Estimates for ideal, clean interfaces

P63/mmc Co(0001) on Pa-3 RuTe2(111); ML-estimated r2SCAN+rVV10 (remark: this method failed a lab check: work of separation); ideal work of separation (W_sep): 2.05 J m⁻²
film of gold(001) on V-terminated trivanadium silicide (111); ML-estimated r2SCAN+rVV10 (remark: this method has passed no lab check, and failed one on pairs that react); separation work: 3.59 J m⁻²
boron subarsenide (0001)/magnesium germanium arsenide (100) interface; ML-estimated r2SCAN+rVV10; ideal work of separation (W_sep): 2.25 J m⁻²
copper monotelluride (001)/ScRh3(110) interface; ML-estimated r2SCAN+rVV10; ideal work of separation (W_sep): 2.13 J m⁻²